Estimates for ideal, clean interfaces

| compound | functional | remark | result |
|---|---|---|---|
| SrZrO$_{3}$(010) (Pnma)/AgLaOS(102) (P4/nmm) | surrogate r²SCAN+rVV10 | - | ideal work of separation (W$_{sep}$) 1.45 J/m^2 |
| AlInAs$_{2}$(100) (P$\bar{4}$m2) [zincblende (110)]/SrS$_{2}$(001) (I4/mcm) | surrogate r²SCAN+rVV10 | - | ideal work of separation (W$_{sep}$) 1.44 J/m^2 |
| WC(10$\bar{1}$0) (P$\bar{6}$m2)/YB$_{6}$(111) (Pm$\bar{3}$m) | surrogate r²SCAN+rVV10 | - | ideal work of separation (W$_{sep}$) 3.38 J/m^2 |
| NiTe$_{2}$(0001) (P$\bar{3}$m1)/NbP(103) (I4$_{1}$md) | surrogate r²SCAN+rVV10 | - | ideal work of separation (W$_{sep}$) 0.89 J/m^2 |
| TbMg(100) (Pm$\bar{3}$m)/TiSi(001) (Pnma) | surrogate r²SCAN+rVV10 | - | ideal work of separation (W$_{sep}$) 2.63 J/m^2 |
| P4mm BaTiO3(100) on Pnnm InS(100) | surrogate r²SCAN+rVV10 | - | ideal work of separation (W$_{sep}$) 0.44 J/m^2 |
| Y$_{3}$Ge$_{5}$(001) (Fdd2)/PrHg(110) (Pm$\bar{3}$m) | surrogate r²SCAN+rVV10 | - | ideal work of separation (W$_{sep}$) 1.76 J/m^2 |
| FeNi$_{3}$(100) (Pm$\bar{3}$m)/NaCl(100) (Fm$\bar{3}$m) | surrogate r²SCAN+rVV10 | this method failed a lab check: work of separation | ideal work of separation (W$_{sep}$) 0.43 J/m^2 |
| NdGa$_{2}$(0001) (P6/mmm)/Ba$_{3}$As$_{2}$O$_{8}$(0001) (R$\bar{3}$m) | surrogate r²SCAN+rVV10 | this method failed a lab check: work of separation | ideal work of separation (W$_{sep}$) 0.84 J/m^2 |
| P-3m1 PdTe2(0001) on C2/m As2Te3(001) | surrogate r²SCAN+rVV10 | this method failed a lab check: work of separation | ideal work of separation (W$_{sep}$) 0.4 J/m^2 |
| IrO$_{2}$(100) (P4$_{2}$/mnm)/Cu$_{2}$GeS$_{3}$(010) (Cc) | surrogate r²SCAN+rVV10 | this method failed a lab check: work of separation | ideal work of separation (W$_{sep}$) 1.69 J/m^2 |
| CaCrO$_{4}$(110) (I4$_{1}$/amd)/Be$_{2}$C(111) (Fm$\bar{3}$m) | surrogate r²SCAN+rVV10 | - | ideal work of separation (W$_{sep}$) 1.17 J/m^2 |
| NiS(11$\bar{2}$0) (R3m)/MoP(0001) (P$\bar{6}$m2) | surrogate r²SCAN+rVV10 | - | ideal work of separation (W$_{sep}$) 3.77 J/m^2 |
| Li$_{3}$P(10$\bar{1}$0) (P6$_{3}$/mmc)/Bi$_{2}$Se$_{3}$(0001) (R$\bar{3}$m) | surrogate r²SCAN+rVV10 | - | ideal work of separation (W$_{sep}$) 0.38 J/m^2 |
| Cu$_{3}$TaS$_{4}$(110) (P$\bar{4}$3m)/PbTe(110) (Fm$\bar{3}$m) | surrogate r²SCAN+rVV10 | - | ideal work of separation (W$_{sep}$) 0.7 J/m^2 |
| Au(100) (Fm$\bar{3}$m)/OsP$_{2}$(101) (Pnnm) | surrogate r²SCAN+rVV10 | this method failed a lab check: work of separation | ideal work of separation (W$_{sep}$) 2.29 J/m^2 |
| R-3m PtCoO2(01-12) on Cmc21 Ag2GeS3(110) | surrogate r²SCAN+rVV10 | this method failed a lab check: work of separation | ideal work of separation (W$_{sep}$) 1.23 J/m^2 |
| CuAl(001) (C2/m)/VTc(111) (Pm$\bar{3}$m) | surrogate r²SCAN+rVV10 | - | ideal work of separation (W$_{sep}$) 4.46 J/m^2 |
| P6/mmm MgB2(10-10) on Pnma NiSi(001) | surrogate r²SCAN+rVV10 | - | ideal work of separation (W$_{sep}$) 3.15 J/m^2 |
| film of Ce(001) on N-ended Ta$_{2}$N($\bar{1}$2$\bar{1}$1) | surrogate r²SCAN+rVV10 | this method has passed no lab check, and failed one on pairs that react | separation work 2.98 J/m^2 |
| Ir$_{2}$P(110) (Fm$\bar{3}$m)/CuGaSe$_{2}$(110) (I$\bar{4}$2d) | surrogate r²SCAN+rVV10 | this method failed a lab check: work of separation | ideal work of separation (W$_{sep}$) 1.81 J/m^2 |
| Ti$_{2}$AlC(0001) (P6$_{3}$/mmc)/Cu$_{2}$S(100) (P4$_{3}$2$_{1}$2) | surrogate r²SCAN+rVV10 | this method failed a lab check: work of separation | ideal work of separation (W$_{sep}$) 2.91 J/m^2 |
| F-43m ZnS(110) on P21/c La2Si2O7(011) | surrogate r²SCAN+rVV10 | - | ideal work of separation (W$_{sep}$) 0.75 J/m^2 |
| NbO(100) (Pm$\bar{3}$m)/SiTe$_{2}$(01$\bar{1}$1) (P$\bar{3}$m1) | surrogate r²SCAN+rVV10 | - | ideal work of separation (W$_{sep}$) 2.65 J/m^2 |